Rough figures, taken from calculations and perturbed at random.

For the E_seg (relative to bulk In₀.₅Ga₀.₅As) for Te replacing As at the interface between In₀.₅Al₀.₅As and the In₀.₅Ga₀.₅As(001) substrate (1.44×10¹⁴ atoms/cm²), the approximate HSE06 value is about 0.09 eV.
The approximate HSE06 result for the E_seg (relative to bulk Si₀.₂₅Ge₀.₇₅) of substitutional N on Ge or Si sites at the Ge/Si₀.₂₅Ge₀.₇₅(001) interface (1.59×10¹⁴ atoms/cm²) (remark: another sort of site lies lower; the alloy is an ordered stand-in) is about -0.08 eV.
The approximate r2SCAN functional places the E_seg (relative to bulk In₀.₅Ga₀.₅As) for substitutional Sc on the Al, Ga or In site at the In₀.₅Al₀.₅As/In₀.₅Ga₀.₅As(001) heterointerface (0.72×10¹⁴ atoms/cm²) at 0.0 eV.
The approximate HSE06 result for the E_seg (relative to bulk Si₀.₇₅Ge₀.₂₅) of the Si₀.₇₅Ge₀.₂₅/Si(110) heterojunction with C on an interfacial Ge or Si site (1.19×10¹⁴ atoms/cm²) (remark: the alloy is an ordered stand-in) is 0.0 eV.
The approximate HSE06 value of the E_seg (relative to bulk Al₀.₅Ga₀.₅As) for P replacing As at the interface between Al₀.₅Ga₀.₅As and the GaAs(001) substrate (1.56×10¹⁴ atoms/cm²) is 0.03 eV.
This section concerns the Si₀.₇₅Ge₀.₂₅/Si(001) heterojunction with Bi on an interfacial Ge or Si site (1.69×10¹⁴ atoms/cm²) (remark: the alloy is an ordered stand-in), whose interface segregation energy E_seg with respect to bulk Si in approximate HSE06 is about -0.09 eV.
Here the E_seg (relative to bulk InP) for interfacial S occupying As or P lattice sites in the In₀.₅Ga₀.₅As/InP(001) heterostructure (1.43×10¹⁴ atoms/cm²) is given by approximate r2SCAN as 0.0 eV.
The approximate r2SCAN functional places the E_seg (relative to bulk In₀.₂₅Ga₀.₇₅N) for Sb replacing N at the interface between In₀.₂₅Ga₀.₇₅N and the GaN(0001) substrate (0.71×10¹⁴ atoms/cm²) at 0.00 eV.
The E_seg (relative to bulk Al₀.₂₅Ga₀.₇₅N) for Cu as an interstitial at the interface of Al0.25Ga0.75N on GaN(0001) (0.95×10¹⁴ per cm²), according to approximate r2SCAN, is -0.03 eV.
The E_seg (relative to bulk GaAs) for C replacing As at the interface between In₀.₂₅Ga₀.₇₅As and the GaAs(001) substrate (1.56×10¹⁴ atoms/cm²), according to approximate r2SCAN, is about -0.14 eV.
Q: What is the approximate HSE06 E_seg (relative to bulk In₀.₅Ga₀.₅As) for substitutional Sn on the Al, Ga or In site at the In₀.₅Al₀.₅As/In₀.₅Ga₀.₅As(001) heterointerface (1.44×10¹⁴ atoms/cm²)? A: about 0.09 eV.
Property: E_seg (relative to bulk Si₀.₂₅Ge₀.₇₅); system: substitutional In on Ge or Si sites at the Ge/Si₀.₂₅Ge₀.₇₅(001) interface (1.59×10¹⁴ atoms/cm²) (remark: the alloy is an ordered stand-in); approximate r2SCAN value: about -0.15 eV.
For B in place of Ge or Si at the interface of Ge on Si(111) (1.95×10¹⁴ per cm²), the interface segregation energy E_seg with respect to bulk Si expected from approximate r2SCAN is -0.56 eV.
System: the Si₀.₇₅Ge₀.₂₅/Si(110) heterojunction with Be on an interfacial Ge or Si site (1.19×10¹⁴ atoms/cm²) (remark: the alloy is an ordered stand-in); functional: approximate HSE06; E_seg (relative to bulk Si₀.₇₅Ge₀.₂₅): 0.05 eV.
Question: For the copper interstitial at the interface between Al₀.₅Ga₀.₅As and the GaAs(001) substrate (0.78×10¹⁴ atoms/cm²), what is the E_seg (relative to bulk GaAs) in approximate r2SCAN? Answer: about -0.20 eV.
